Neural-network predictions for real and hypothetical materials (not calculations)

Crystal & Space group & Method & Compression modulus [GPa] \\
\hline
orthorhombic Zr4PdCu3 & Pmn2_1 & ML-DFT (r2SCAN) & 125 \\
monoclinic Ti2IrS6 & C2/m & ML-r2SCAN+rVV10 & 44 \\
monoclinic LaGeSe3 & P2_1/c & ML-DFT (r2SCAN) & 42 \\
monoclinic Cr2Ti2O7 & C2/m & ML-r2SCAN+U & 169 \\
trigonal Fe7Ge2 & P-3m1 & ML-DFT (r2SCAN) & 160 \\
Fe2Bi3I3Br2O5 & Pnma & ML-r2SCAN+rVV10 & 32 \\
monoclinic LiCrCdCoAs4O14 & C2 & ML-r2SCAN+U & 94 \\
triclinic CdBi6P4S20 & P-1 & ML-DFT (r2SCAN) & 25 \\